# Neural-network predictions (not first-principles results)

Crystal; Space group; Case; Theory; Remark; Result
Fm-3m CeO2(110) on I-42m Cu2HgSiTe4(110); -; -; ML-r2SCAN+rVV10; this method failed a lab check; work of separation W_sep 0.75 J/m2
SeCo7; Im-3m; -; ML-r2SCAN, quasi-harmonic to first order; -; r2SCAN-calculated average linear thermal expansivity at T = 300 K 12.6 ×10⁻⁶ K⁻¹
NbB on GaSb(001); -; -; ML-r²SCAN; -; specific interface energy γi 1.62 J/m2
Cs4La3YO8; R-3m; -; ML-r²SCAN; -; ΔEf -2.82 eV per atom
barium silver fluoride BaAg4F12; Pnma; -; ML-HSE; -; predicted VBM–CBM gap 1.08 eV
GeS2; P42/nmc; Cl_S defect; ML-HSE; further charges may be stable; ε(0/−) − Ev 1.59 eV
amorphous Hf80Y13Sr7 oxynitride with 6% N; -; -; ML-r2SCAN with HSE06's shift; "a learned potential made the glass; this method failed a lab check"; predicted Tauc gap 4.58 eV
C; P63/mmc; dilute O_C defect; ML-r2SCAN+rVV10; -; solution energy referenced to the solute's elemental chemical potential 3.23 eV
SrS3O9; P21; -; ML-r²SCAN; without LO-TO splitting; top zone-centre optical mode 1333 1/cm
In0.625Al0.125Ga0.25P/Al0.875Ga0.125Sb on GaSb(001); -; -; ML-HSE06+SOC; this method failed a lab check; conduction band lineup (Al0.875Ga0.125Sb measured from In0.625Al0.125Ga0.25P) 0.88 eV
amorphous B0.64Ti0.21Al0.15O1.6; -; -; ML-r2SCAN+rVV10; a learned potential made the glass; density ρ 2.45 g/cm^3
RuTa4N3; P-6m2; neutral N vacancy, N-rich; ML-r²SCAN; -; formation energy E_f 2.56 eV
AgCu3TlLaF11; P42/n; -; ML-r²SCAN; -; average electron effective mass 11.9 mₑ
CuCsCl2F; Fmmm; -; ML-r2SCAN+rVV10; -; average electron effective mass 3.6 mₑ
intermetallic Hf2ZrNi2; P4/mbm; (100) surface; ML-r²SCAN; -; work function 3.75 eV
vanadium hafnium germanide V2Hf3Ge; R-3m; -; ML-r²SCAN; -; bulk modulus K 118 GPa
TiO2(100) [P42/mnm] grown on MgI2(0001) [P-3m1]; -; -; ML-r2SCAN+rVV10 with HSE06 band edges; -; valence band lineup (TiO2 measured from MgI2) -1.64 eV
amorphous S0.69Ge0.23Si0.08; -; -; an ML model of a learned potential; -; density ρ 2.12 g/cm^3
YRhSb; P-62m; -; ML-r²SCAN; -; ħω_p (r²SCAN) 2.88 eV
ZnNaBSe3; P-1; -; ML-r2SCANh; -; ε∞ 4.62
In0.6875Al0.3125As/In0.8125Ga0.1875As0.6875P0.3125 on InP(001); -; -; ML-HSE06+SOC; this method failed a lab check; conduction band lineup (In0.8125Ga0.1875As0.6875P0.3125 measured from In0.6875Al0.3125As) -0.25 eV
CaP2N4; Cc; -; ML-r²SCAN; -; ε∞ 4.16
Rb3BAsP; Cc; -; ML-r2SCAN and r2SCAN+rVV10; -; ε∞ 4.16
W2O2Te3Se4Cl8; Cc; -; ML-r2SCAN+U; -; effective mass of holes 3.8 mₑ